formula & space group & functional & high-frequency dielectric constant \\
\hline
PaLuRa$_2$O$_6$ & Fm$\bar{3}$m & ML-PBE0 & 3.88 \\